Surrogate-model predictions

At the ML-predicted r²SCAN+rVV10 level, a film of Cu2ZnGeS4(001) on ferroelectric orthorhombic HfO2(100) shows an interfacial work of separation of 1 J m-2.